Surrogate-model predictions for possibly hypothetical materials (not calculations).

Al2O3-P2O5 glass (molar ratio 69:31)
functional: ML-r²SCAN+rVV10
remark: a learned potential made the glass
mass density (ρ): 2.81 g/cm³

amorphous Na50Fe26Hf15Al9 oxide
functional: ML-r²SCAN+rVV10
remark: a learned potential made the glass
mass density (ρ): 4.52 g/cm³

ZrO2-HfO2-TiO2-Y2O3 glass (molar ratio 66:16.8:12.6:4.7)
functional: ML-r²SCAN+rVV10
remark: a learned potential made the glass
mass density (ρ): 5.99 g/cm³

Al0.62Hf0.23Si0.15O0.95N0.49 glass
functional: ML-r²SCAN+rVV10
remark: a learned potential made the glass
mass density (ρ): 4.97 g/cm³

amorphous Ag20Se63Te17
functional: ML-r²SCAN+rVV10
remark: a learned potential made the glass
mass density (ρ): 5.74 g/cm³

amorphous N79Hf13Y8 oxide
functional: ML-r²SCAN+rVV10
remark: a learned potential made the glass
mass density (ρ): 4.13 g/cm³

amorphous Si59Au38Al3 oxynitride with 17% N
functional: ML-r²SCAN+rVV10
remark: a learned potential made the glass
mass density (ρ): 4.93 g/cm³

amorphous Fe77Zr23
functional: ML-DFT-r2SCAN
remark: a learned potential made the glass
mass density (ρ): 7.41 g/cm³

HfO2-SiO2-ZrO2-SrO glass (molar ratio 44:32:12:12)
functional: ML-r²SCAN+rVV10
remark: a learned potential made the glass
mass density (ρ): 5.99 g/cm³

Si0.52Al0.48O1.13N0.42 glass
functional: ML-r²SCAN+rVV10
remark: a learned potential made the glass
mass density (ρ): 2.85 g/cm³

amorphous As32Te45Se23
functional: ML-r²SCAN+rVV10
remark: a learned potential made the glass
mass density (ρ): 5.14 g/cm³

amorphous Co92Al8
functional: ML-DFT-r2SCAN
remark: a learned potential made the glass
mass density (ρ): 8.40 g/cm³

Se49S29Ge22 glass
functional: ML-r²SCAN+rVV10
remark: a learned potential made the glass
mass density (ρ): 3.55 g/cm³

Se67Ge14Te12Sb7 glass
functional: ML-r²SCAN+rVV10
remark: a learned potential made the glass
mass density (ρ): 4.60 g/cm³

Ti47S27Se26 glass
functional: ML-r²SCAN+rVV10
remark: a learned potential made the glass
mass density (ρ): 4.31 g/cm³

non-crystalline Fe41Co33Nb21Si5
functional: ML-DFT-r2SCAN
remark: a learned potential made the glass
mass density (ρ): 8.20 g/cm³

TiO2-SiO2-Ga2O3 glass (molar ratio 58.3:37.5:4.2)
functional: ML-r²SCAN+rVV10
remark: a learned potential made the glass
mass density (ρ): 3.22 g/cm³

Si0.56Sr0.33Al0.11O1.19N0.28 glass
functional: ML-r²SCAN+rVV10
remark: a learned potential made the glass
mass density (ρ): 3.35 g/cm³

La2O3-SiO2-ZrO2 glass (molar ratio 29:47.7:23.2)
functional: ML-r²SCAN+rVV10
remark: a learned potential made the glass
mass density (ρ): 4.93 g/cm³

amorphous In65Zn30Fe5 oxide
functional: ML-r²SCAN+rVV10
remark: a learned potential made the glass
mass density (ρ): 6.52 g/cm³

Na2O/Nb2O5-doped La2O3 glass (13 mol% Na2O and 2 mol% Nb2O5)
functional: ML-r²SCAN+rVV10
remark: a learned potential made the glass
mass density (ρ): 5.91 g/cm³

amorphous Ge10Si4Te86
functional: ML-r²SCAN+rVV10
remark: a learned potential made the glass
mass density (ρ): 5.43 g/cm³

Te47Se44As9 glass
functional: ML-r²SCAN+rVV10
remark: a learned potential made the glass
mass density (ρ): 5.11 g/cm³

Al2O3-SiO2-CaO glass (molar ratio 25:47.5:27.5)
functional: ML-r²SCAN+rVV10
remark: a learned potential made the glass
mass density (ρ): 2.73 g/cm³